Neural-network predictions for materials that may not exist.

Calculations on Zn3Cu2O5 [Immm] with ML-PBEsol+U (remark: without LO-TO splitting) yield an ω_max(Γ) of 558 cm^-1. With ML-r²SCAN, we obtain for a neutral vacancy on the O sublattice in double perovskite NaNd₂IrO₆ (μ_O at the O-rich limit) a formation enthalpy of 3.71 eV. With ML-r²SCAN, we obtain for a film of Pt₃Sn on amorphous Al₂O₃ (remark: a learned potential made the glass) an ideal work of separation with unrelaxed surfaces of 0.91 J/m². With ML-HSE06, we obtain for Be2 Ge1 La1 N1 [C2, monoclinic] an estimated band-gap energy of 0.06 eV. With ML-r²SCAN, we obtain for a film of crystalline MoOs on amorphous HfO₂, with 4.5 O/nm² at the interface (remark: a learned potential made the glass; this method failed a lab check) an effective work function of 4.65 eV. Calculations on IrV on amorphous HfO2 with ML-r²SCAN (remark: a learned potential made the glass; this method failed a lab check) yield an effective work function of 4.17 eV. Calculations on orthorhombic SrSnO₃(010) with a δ-NbN(100) overlayer with ML-r2SCAN+rVV10 (remark: this method failed a lab check) yield an ideal work of separation of 2.52 J/m². Calculations on S vacancy in MoSeS [P-3m1] with ML-r2SCAN+rVV10 with HSE06 band edges (remark: further charges may be stable) yield an acceptor ionization energy (0/−) of 0.85 eV. Calculations on the (021) surface of As1 Ge1 Sc1 [Cmcm, orthorhombic] with an ML model of the study of adsorption in HSE06 (starting from r2SCAN's structures) yield a N adsorption energy (HSE06) of -0.06 eV. With ML-r2SCAN+rVV10, we obtain for Ag(111) on VN(110) (rock salt structure) (remark: this method failed a lab check) an ideal work of separation of 1.99 J/m². With ML-r²SCAN, we obtain for Pd9SnIn2 [P4/mmm] a ħω_p of 3.96 eV. With ML-r²SCAN, we obtain for the (0001) surface of Ca1 Ge2 Ta3 [P3̄, trigonal] a surface energy of 1.16 J/m². With ML-r2SCAN+rVV10, we obtain for MoB₂(011̄2) (rhombohedral MoB₂ structure) covered by TiAl(101) (remark: this method failed a lab check) an ideal work of separation of 3.95 J/m². With ML-r2SCAN+rVV10 with HSE06 band edges, we obtain for P6/mmm SrPd5(0001) on Fm-3m CdF2(111) (remark: this method failed a lab check) a Schottky barrier to the conduction band of 0.42 eV. Calculations on Bi4 Ge3 O3 S6 Se3 [R3c, rhombohedral] with ML-r2SCAN and r2SCAN+rVV10 yield a static dielectric constant of 28.8. Calculations on C12 Cs1 K7 O24 Ru2 [Pban, orthorhombic] with ML-r²SCAN yield a static dielectric constant of 5.35.